BaWO4(112) deposited on Mg2NF(101) | ML-r2SCAN+rVV10 with HSE06 band edges | valence band step from Mg2NF to BaWO4 -3.5 eV
Pnma Sb2Se3(100) on P-6m2 GaSe(0001) | ML-r2SCAN+rVV10 with HSE06 band edges | valence band step from GaSe to Sb2Se3 0.0 eV